Values estimated by a neural network for materials that may not exist (not first-principles results).

Task: estimate the ML-r2SCAN and r2SCAN+rVV10 result for InCuSb$_2$Se$_5$ (space group Cmc2$_1$).
Answer: electronic contribution to the dielectric constant 14

Task: estimate the ML-HSE result for Ti$_{12}$K$_2$S$_{25}$ (space group P1).
Answer: electronic contribution to the dielectric constant 8

Q: What does ML-r2SCAN and r2SCAN+rVV10 give for HfCrAgS$_4$ (space group Cm)?
A: The electronic contribution to the dielectric constant is 9.

Q: What does ML-HSE give for ZrSrBaSi$_4$O$_{12}$ (space group P2$_1$/m)?
A: The electronic contribution to the dielectric constant is 2.8.